Machine-learning estimates, not calculations

[ML-estimated r²SCAN+rVV10] Pnma NiSi(001) on Pbca HfO2(001) (remark: this method failed a lab check: work of separation): work of separation per unit area = 1.87 J/m²